Surrogate-model predictions

sapphire (Al2O3), Ti_Al-Cr_i pair; surrogate HSE06; neutral complex dissociation energy: 1.07 eV
Ge-I, complex of a missing Ge atom and a Na atom at an interstitial site; ML-estimated HSE06; binding energy of the neutral pair: 1.3 eV
zinc-blende InP [F-43m], As_In-Cd_In pair; ML-estimated HSE06; binding energy (positive if they attract) (between neutral defects): 1.28 eV
wurtzite AlN, substitutional As impurity at the N site next to vanadium at an interstitial site; ML-DFT-HSE06; binding energy (positive if they attract) (As_N(0) + vanadium_i(0) → As_N–vanadium_i(0)): 0.61 eV
cubic Y2O3, complex of substitutional carbon on the oxygen sublattice and gallium replacing an yttrium atom; ML-HSE06; fixed-charge binding energy for C_O(+2) + Ga_Y(0) → C_O–Ga_Y(+2): 2.44 eV
alpha-quartz SiO2, C occupying one O site paired with interstitial Be at nearest-neighbour distance; ML-HSE06; binding energy (attraction positive) for C_O(-1) + Be_i(0) → C_O–Be_i(-1): 2.58 eV
β-Si3N4, Ge substituting for Si and one Ga atom in place of a host Si atom on neighbouring sites; ML-predicted HSE06; reaction energy gain for Ga_Si(-1) + Ge_Si(-2) → Ga_Si–Ge_Si(-3): -0.85 eV
MgO [Fm-3m], S on the O sublattice adjacent to the O monovacancy; surrogate HSE06; reaction energy gain for S_O(0) + v_O(+1) → S_O–v_O(+1): 0.32 eV
zinc-blende ZnS, complex of a single Y atom replacing Zn and Hf substituting for Zn at nearest-neighbour separation; ML-predicted HSE06; fixed-charge binding energy for Hf_Zn(+1) + Y_Zn(+1) → Hf_Zn–Y_Zn(+2): -0.19 eV
4H-SiC, interstitial Cr atom directly beside the Ga-on-C substitution; surrogate HSE06; binding energy for Ga_C(0) + Cr_i(+2) → Ga_C–Cr_i(+2): 1.16 eV
quartz-type GeO2, complex of Cd substituting for Ge and an extra, interstitial Cl atom; ML-estimated HSE06; binding energy, neutral complex from neutral partners: 3.35 eV
monoclinic ZrO2 [P21/c], Al on Zr's site next to Si on O's site; ML-HSE06; complex binding energy, Al_Zr(-1) + Si_O(+4) → Al_Zr–Si_O(+3): 3.25 eV
C [Fd-3m], Ge on C's site next to In on C's site; ML-estimated HSE06; fixed-charge binding energy for Ge_C(0) + In_C(0) → Ge_C–In_C(0): -1.05 eV
A-La2O3, complex of substitutional C on the O sublattice and a Cl_i interstitial; surrogate HSE06; association energy for C_O(+1) + Cl_i(-1) → C_O–Cl_i(0): 1.6 eV
bixbyite In2O3 [Ia-3], complex of a carbon atom at an interstitial site and interstitial potassium; ML-predicted HSE06; binding energy with the Fermi level at the host's own trapped hole's level: -1.1 eV
2H-WSe2, Ti on W's site next to a vacancy of Se; ML-predicted HSE06; binding energy with the Fermi level at the conduction band's bottom: -0.08 eV